Machine-learning estimates, not calculations

R-3m PtCoO2(01-12) on Fm-3m AcH2(110) was studied in ML-predicted r²SCAN+rVV10, where its work of separation W_sep equals 2.23 J/m².

Within ML-predicted r²SCAN+rVV10, a film of Fdd2 silver(III) oxide (010) on P6_3mc gallium nitride (11-20) is found to have a work of separation W_sep of 2.73 J/m².

Within ML-predicted r²SCAN+rVV10, a film of Fm-3m palladium (111) on Cmcm Fe3Al2Si4 (010) is found to have a work of separation W_sep of 4.35 J/m².

Cmcm BaPd(010) on Pm-3m TiIr3(100) was studied in ML-predicted r²SCAN+rVV10, where its work of separation W_sep equals 2.18 J/m².